hafnium lanthanum strontium niobium oxide glass (Hf0.48La0.22Sr0.2Nb0.1O1.74) | ML-r2SCAN+rVV10 (remark: a learned potential made the glass) | gravimetric density: 7.1 g cm⁻³
amorphous Y43Zr34Hf23 oxide | ML-r2SCAN+rVV10 (remark: a learned potential made the glass) | gravimetric density: 6.3 g cm⁻³
Te-Sb-As glass (26 at.% Sb and 14 at.% As, balance Te) | ML-r2SCAN+rVV10 (remark: a learned potential made the glass) | gravimetric density: 5.8 g cm⁻³
HfLuON glass (27.5 at.% Hf, 11.2 at.% Lu, 40.5 at.% O and 20.8 at.% N) | ML-r2SCAN+rVV10 (remark: a learned potential made the glass) | gravimetric density: 9.8 g cm⁻³
gallium hafnium oxide glass (Ga0.91Hf0.09O1.545) | ML-r2SCAN+rVV10 (remark: a learned potential made the glass) | gravimetric density: 5.7 g cm⁻³
SrSiAlON glass (18.1 at.% Sr, 14.6 at.% Si, 10.3 at.% Al, 45 at.% O and 12 at.% N) | ML-r2SCAN+rVV10 (remark: a learned potential made the glass) | gravimetric density: 3.6 g cm⁻³
amorphous Zr96Zn4 oxynitride with 5% N | ML-r2SCAN+rVV10 (remark: a learned potential made the glass) | gravimetric density: 5.5 g cm⁻³
amorphous Al35In32Sn20Ga13 oxide | ML-r2SCAN+rVV10 (remark: a learned potential made the glass) | gravimetric density: 5.5 g cm⁻³
amorphous Si74Co17Al9 oxynitride with 9% N | ML-r2SCAN+rVV10 (remark: a learned potential made the glass) | gravimetric density: 2.7 g cm⁻³
amorphous Nb76Te24 oxide | ML-r2SCAN+rVV10 (remark: a learned potential made the glass) | gravimetric density: 4.5 g cm⁻³
titanium sodium phosphorus zirconium oxide glass (Ti0.47Na0.31P0.14Zr0.08O1.605) | ML-r2SCAN+rVV10 (remark: a learned potential made the glass) | gravimetric density: 3.4 g cm⁻³
amorphous Sn56Si25Sr19 oxynitride with 50% N | ML-r2SCAN+rVV10 (remark: a learned potential made the glass) | gravimetric density: 5.3 g cm⁻³